Estimates from a network trained on simulations.

## SrBiCuS3 (P21/m)
ML-r2SCAN results
vibrational Helmholtz energy A_vib at 100 K: 21.4 meV atom⁻¹

## ScCs3Cl6 (P-31c)
ML-r²SCAN+rVV10 results
vibrational Helmholtz energy A_vib at 100 K: 13.8 meV atom⁻¹

## Bi3Ga (Pmmm)
ML-r2SCAN results
vibrational Helmholtz energy A_vib at 100 K: 0.2 meV atom⁻¹

## Ag4BeAlSi4O12Cl (I-4)
ML-r2SCAN results
vibrational Helmholtz energy A_vib at 100 K: 78.7 meV atom⁻¹

## Zr6HfY2Sb2P4 (I4/mmm)
ML-r2SCAN results
vibrational Helmholtz energy A_vib at 100 K: 31.0 meV atom⁻¹

## magnesium dititanate (Cmcm)
ML-r2SCAN results
vibrational Helmholtz energy A_vib at 100 K: 73.3 meV atom⁻¹

## SnRb5P3 (Pnma)
ML-r2SCAN results
vibrational Helmholtz energy A_vib at 100 K: 11.7 meV atom⁻¹

## ScLiAs2O7 (C2)
ML-r2SCAN results
vibrational Helmholtz energy A_vib at 100 K: 74.3 meV atom⁻¹

## NbCuO3 (C2/m)
ML-r2SCAN results
vibrational Helmholtz energy A_vib at 100 K: 60.2 meV atom⁻¹

## Cu3As2O6 (Pbam)
ML-r2SCAN results
vibrational Helmholtz energy A_vib at 100 K: 58.8 meV atom⁻¹

## Zn2CaK2SiAs4 (P2_12_12_1)
ML-r²SCAN+rVV10 results
vibrational Helmholtz energy A_vib at 100 K: 24.2 meV atom⁻¹

## Be4ZnSe4S (P2_1)
ML-r²SCAN+rVV10 results
vibrational Helmholtz energy A_vib at 100 K: 55.3 meV atom⁻¹

## Hg3BeS4 (I-42m)
ML-r2SCAN results
vibrational Helmholtz energy A_vib at 100 K: 28.9 meV atom⁻¹

## ZnBa3GeN4 (P-3m1)
ML-r2SCAN results
vibrational Helmholtz energy A_vib at 100 K: 42.4 meV atom⁻¹

## AlCd2AgTe4 (Cm)
ML-r²SCAN+rVV10 results
vibrational Helmholtz energy A_vib at 100 K: 11.9 meV atom⁻¹

## WScO4 (Cmmm)
ML-r²SCAN+U results
vibrational Helmholtz energy A_vib at 100 K: 68.7 meV atom⁻¹